| Formula | Space group | System | Theory | Remark | Result |
|---|---|---|---|---|---|
| amorphous GaSeS (atomic ratio Ga:Se:S = 10:77:13) | - | - | an ML model of a learned potential | - | mass density 3.95 g/cm3 |
| Cu₃Sc on amorphous silica | - | - | ML-DFT-r2SCAN | a learned potential made the glass | ideal work of separation with unrelaxed surfaces 1.88 J m⁻² |
| Bi3In5Te12 | C2/m | (100) surface, from the bulk band edges | ML-DFT-HSE06 | - | ionization energy 5.48 eV |
| ScNiSb | F-43m | Ge on Sb's site, in the growth that favours it most | ML-r2SCAN with HSE06 band edges | further charges may be stable | E_form (EF at midgap) 0.02 eV |
| Y₂CuS₂O₁₄Te₂ | No. 2 | - | ML-DFT-HSE06 | - | predicted bandgap 4.30 eV |
| CsHf2Ge3NbO13 | P-1 | - | ML-r2SCANh | - | high-frequency dielectric constant 3.24 |
| Fe₂CoSe₂S | No. 59 | (010) facet | ML-DFT-r2SCAN | - | surface energy γ 0.15 J m⁻² |
| GaCuAu₂Sc₄ | No. 166 | - | ML-DFT-r2SCAN | - | shear modulus G 40.3 GPa |